Crystal	Symmetry	System	Method	Remark	Result
IrSi3As3	#8	H_i	an ML model of the study of a defect (r2SCAN, against HSE06's band edges)	further charges may be stable	defect's formation energy in mid-gap, under the growth that favours it 1.48 eV
In0.3125Ga0.6875As0.25P0.75/Al0.25Ga0.75As0.8125Sb0.1875, strained to GaAs (001)	-	-	ML-HSE06 + SOC	this method failed a lab check	hole barrier from the first layer into the second -0.48 eV
Fe4N(110) [Pm-3m] contact on CoCr2O4(110) [Fd-3m]	-	-	ML-r2SCAN+rVV10 with HSE06 band edges	this method failed a lab check	electron barrier 1.95 eV
Zn0.56Si0.25Ga0.11Al0.08O1.345 glass	-	-	ML-r2SCAN+rVV10	a learned potential made the glass	density 4.31 g/cm³
I4/mmm K2HgO2(001) on 4H SiC(10-10)	-	-	ML-r2SCAN+rVV10 with HSE06 band edges	-	valence offset (film less substrate) -0.27 eV
W2OsRh3	Cmmm	-	ML-DFT (r2SCAN)	-	energy of formation -0.13 eV/atom
Ta0.6Si0.27Ti0.13O2.3 glass	-	-	an ML model of a learned potential	-	density 5.12 g/cm³
Pm-Au compound PmAu3	#194	(10-10) face	ML-DFT (r2SCAN)	-	work function 4.42 eV
LiAgN2O6 (001)	#15	-	ML-DFT (r2SCAN)	-	surface energy 0.22 J/m2
Li2CuN4O12	#14	diffusion of interstitial lithium, ion charge: 1, path: the easiest	ML-HSE06 on a learned potential's paths	-	migration barrier 0.47 eV
AgSi7 (silver silicide)	#69	-	ML-DFT (r2SCAN)	-	plasma frequency 3.00 eV
La4Al3CuNi8	P63mc	-	ML-DFT (r2SCAN)	-	bulk modulus 93 GPa